This document contains no calculations or measurements, only machine-learned estimates of what each named method would give. Some random noise has been added.

We consider a layer of Mo(110) on a substrate of La2SiO5(-101) (X1 oxyorthosilicate structure) with 9.0e14 Cl atoms per square centimetre sandwiched between them (remark: this method failed a lab check: a work of adhesion's change between two substrates), for which the ML-predicted r2SCAN+rVV10 interfacial work of separation (both surfaces relaxed, impurity retained by the one that binds it more strongly) is 0.5 J/m2.
Estimated interfacial work of separation for the interface between TiN(001) and Ru-ended RuSi(111) (caesium chloride structure) containing P at 0.50 monolayer coverage (remark: this method has passed no lab check, and failed one on pairs that react) (ML-predicted r2SCAN+rVV10): 1.1 J/m².
The entry for Co(0001) on AlN(10-10) (wurtzite structure) with Mn at 0.21 monolayer coverage between them (remark: not checked against measurements) records the ML-predicted r2SCAN relaxed interfacial work of separation as about 2.70 J/m2.
The ML-predicted r2SCAN number for the impurity-modified work of separation of Pt(111) deposited over Cr at 7.3 atoms per nm² on α-cristobalite-type SiO2(101) (remark: not checked against measurements) is about 0.65 J/m2.
For the relaxed separation work (lower of the values for leaving the impurity on the film or on the substrate) of AgMg(110) on baddeleyite-type ZrO2(111) with B at an areal density of 7.4 nm^-2 between them (remark: not checked against measurements), ML-predicted r2SCAN yields 0.8 J/m².
System: an interface holding 5.6 atoms of C per square nanometre between Ru(0001) and B-ended VB2(0001) (aluminium diboride structure) (remark: this method has passed no lab check, and failed one on pairs that react); functional: ML-predicted r2SCAN+rVV10; relaxed film-substrate work of separation: 3.7 J/m².
In the case of an overlayer of In(101) on TaN(10-10) (tungsten carbide structure) with C at a coverage of 0.56 ML at the buried interface (remark: this method has passed no lab check, and failed one on pairs that react), the work of separation (relaxed separated slabs minus the joined interface, per unit area, with the impurity on its preferred side) from ML-predicted r2SCAN+rVV10 is 1.3 J/m2.
Here the work of separation (relaxed separated slabs minus the joined interface, per unit area, with the impurity on its preferred side) for Cd(0001) deposited over H at 7.6 atoms per nm² on baddeleyite-type HfO2(001) (remark: this method failed a lab check: a work of adhesion's change between two substrates) is given by ML-predicted r2SCAN+rVV10 as 0.3 J/m2.
This section concerns the RuAl(110)-on-MoB(112) (α-MoB structure) interface carrying an amount of C equivalent to 1/2 ML (remark: this method has passed no lab check, and failed one on pairs that react), whose relaxed work of separation (cost per unit area of detaching the film, with the impurity on the more favourable face) in ML-predicted r2SCAN+rVV10 is about 4.5 J/m2.
The ML-predicted r2SCAN relaxed work of separation (cost per unit area of detaching the film, with the impurity on the more favourable face) for a film of Ir(111) on SrF2(110) (fluorite structure) with 2.1 atoms/nm² of C at the interface (remark: not checked against measurements) is 0.4 J/m2.
Method: ML-predicted r2SCAN; property: relaxed interfacial work of separation; structure: Bi(0001) on MoSi2(101) (molybdenum disilicide structure) with N at 1.75 monolayer coverage between them (remark: not checked against measurements); value: about 0.27 J/m².
For the Mo(110)/rock salt-type NbC(001) interface after the addition of 8.0 atoms of N per square nanometre (remark: not checked against measurements), ML-predicted r2SCAN gives the relaxed work of separation as 1.3 J/m2.
At the ML-predicted r2SCAN level, the relaxed work of adhesion for La(111) on TaC(110) (rock salt structure) with 1.43 ML of Cl between them (remark: not checked against measurements) is about 1.8 J/m².
For the Zn(0001)/C-ended WC(0001) (tungsten carbide structure) interface after the addition of an amount of Cr equivalent to 3/4 ML (remark: this method has passed no lab check, and failed one on pairs that react), the work of separation (relaxed, with the impurity staying on whichever surface gives the lower energy) at the ML-predicted r2SCAN+rVV10 level of theory is 2.8 J/m².
With exchange and correlation described by ML-predicted r2SCAN+rVV10, the relaxed work of separation (cost per unit area of detaching the film, with the impurity on the more favourable face) for the Li(110)/N-ended Ta2N(-12-11) (ε-Fe2N structure) interface with Cl at 2.0 atoms per nm² (remark: this method has passed no lab check, and failed one on pairs that react) is 2.3 J/m².
Using ML-predicted r2SCAN, we find that the relaxed film-substrate work of separation for the interface between Co(0001) and fluorite-type CaF2(111) containing Ti at 1/2 monolayer coverage (remark: not checked against measurements) is 1.0 J/m².
Note that the ML-predicted r2SCAN interfacial work of separation (both surfaces relaxed, impurity retained by the one that binds it more strongly) for Pt(001) bonded to RuO2(100) (rutile structure) with H at an areal density of 4.8 nm^-2 in between (remark: not checked against measurements) is 1.34 J/m².
ML-predicted r2SCAN relaxed adhesion energy (work per area to split the interface, minimized over which surface keeps the impurity) for an overlayer of Cu(111) on MoO2(010) (tugarinovite structure) with a sheet density of 9.9e14 Si atoms per cm² at the buried interface (remark: not checked against measurements): 0.9 J/m².
